- AuSn on N-terminated diamond(001): ML-r2SCAN with HSE06 band edges (remark: this method failed a lab check) electron injection barrier 3.29 eV
- ScPd/H-terminated diamond(110) Schottky junction: ML-r2SCAN with HSE06 band edges (remark: this method failed a lab check) electron injection barrier 4.69 eV
- FeAl/ZnO(0001) Schottky junction: ML-r2SCAN with HSE06 band edges (remark: this method failed a lab check) electron injection barrier -0.81 eV
- TiRh<sub>3</sub>/SiGe(110) Schottky junction: ML-r2SCAN with HSE06 band edges (remark: this method failed a lab check) electron injection barrier 0.76 eV